Predictions of a model fitted to DFT for materials that may not exist (not first-principles results):

- Al2RuO4F2 (space group Pnma), neutral F vacancy, F-rich: ML-r2SCAN formation energy 5.10 eV